Neural-network predictions.

When Ac$_3$SrBa$_4$Te$_8$ in R$\bar{3}$m is calculated with ML-r2SCAN+rVV10, the reflectivity (550 nm) is 12.3 %.
When Ca2NiCu3Al4 in P-4m2 is calculated with ML-r²SCAN, the reflectivity (550 nm) is 67.7 %.
When Si4SbTe5 in I4/m is calculated with ML-r2SCAN+rVV10, the reflectivity (550 nm) is 74.2 %.
We ran ML-r²SCAN on La4Ni2CuC5 in P-31m and found that its reflectivity (550 nm) is 43.5 %.
We ran ML-r²SCAN on PtPdZn$_3$La in P4/mmm and found that its reflectivity (550 nm) is 56.5 %.
When CaSc2Pt2 in I4/mmm is calculated with ML-r²SCAN, the reflectivity (550 nm) is 48.2 %.
We ran ML-r2SCAN+rVV10 on Ti$_2$CrTe$_6$ in C2/m and found that its reflectivity (550 nm) is 36.4 %.
When PdRh$_4$La$_6$ in I$\bar{4}$2m is calculated with ML-r²SCAN, the reflectivity (550 nm) is 52.9 %.
When Ba7Pt2Au2 in Imm2 is calculated with ML-r²SCAN, the reflectivity (550 nm) is 44.8 %.
When GaAu$_2$Ca$_2$ in C2/m is calculated with ML-r²SCAN, the reflectivity (550 nm) is 59.2 %.
We ran ML-r²SCAN on PdNiMo in Imm2 and found that its reflectivity (550 nm) is 62.5 %.
We ran ML-r²SCAN on HfNiPtZn in F-43m and found that its reflectivity (550 nm) is 40.0 %.
We ran ML-r²SCAN on Pd$_3$Ni$_2$Cu$_3$Mn$_2$Mg$_5$ in P$\bar{6}$m2 and found that its reflectivity (550 nm) is 59.5 %.
When Mo$_8$MgY$_7$N$_8$ in P3m1 is calculated with ML-r²SCAN, the reflectivity (550 nm) is 47.3 %.
When Ca2SbP2 in P4/mbm is calculated with ML-r2SCAN+rVV10, the reflectivity (550 nm) is 45.6 %.
We ran ML-r²SCAN on Ru$_4$Pd$_2$Y$_5$Ba in P$\bar{4}$3m and found that its reflectivity (550 nm) is 48.0 %.